# A fitted model's guesses for known or invented materials

| formula | symmetry | method | cohesive energy per atom [eV atom⁻¹] |
|---|---|---|---|
| V8La3CoO28 | R-3, No. 148 | ML-r2SCAN | 5.91 |
| Bi2ZnRb2K2 | R-3m, No. 166 | ML-r2SCAN+rVV10 | 1.92 |
| Rb2GeI2Cl4 | I4/mmm, No. 139 | ML-r2SCAN | 2.85 |
| ScYAs2S8 | C2/c, No. 15 | ML-r2SCAN | 4.09 |
| BiAsS | P4/nmm, No. 129 | ML-r2SCAN+rVV10 | 2.99 |
| Ag3MnMg2K3S6 | Pmn2_1, No. 31 | ML-r2SCAN | 3.47 |
| CrMn3S8 | R-3m, No. 166 | ML-r2SCAN+rVV10 | 4.03 |
| Co3GaTi5O16 | C2/m, No. 12 | ML-r2SCAN | 6.00 |
| Ni3WV2 | P4/mmm, No. 123 | ML-r2SCAN | 5.29 |
| Sc10Ni2Os2Ru3Pt3 | P-4m2 | ML-r2SCAN | 5.94 |
| TaCrAl6 | P4/mmm | ML-r2SCAN | 4.32 |
| Na3CS3Cl | R-3c, No. 167 | ML-r2SCAN | 3.61 |
| BeHgSi2N4 | I-4 | ML-r2SCAN | 4.91 |
| GaPd8Fe2 | C2/m, No. 12 | ML-r2SCAN | 4.35 |
| NaCsSe | Pc, No. 7 | ML-r2SCAN | 2.73 |
| Sc4GeSb2S | P2/m, No. 10 | ML-r2SCAN | 4.79 |